Rough figures, taken from calculations and perturbed at random

When the Zr-on-Hf substitution and the Ta_Hf substitutional defect side by side in polar orthorhombic HfO2 is calculated with approximate HSE06, the thermodynamic 0/-1 level above the valence band is 5.12 eV.

We ran approximate HSE06 on a complex of P at a site normally held by Si and F substituting for C at nearest-neighbour separation in 4H-SiC (space group P63mc) and found that its transition level above valence band (+3/+2) is 0.46 eV.